Machine-learning estimates for materials that may not exist:

We ran ML-r2SCAN meta-GGA on MgCo2N6 (space group Immm) and found that its highest plasma frequency is 2.45 eV.
When Ir2Sb3Sn3 (space group Pmmm) is calculated with ML-r2SCAN meta-GGA, the colour CIELAB (L*) is 76.7.